# Machine-learning estimates

* monolayer PdS2 on a PtTe electrode: ML-r²SCAN+rVV10 with HSE06 band edges (remark: this method failed a lab check) electron barrier 0.8 eV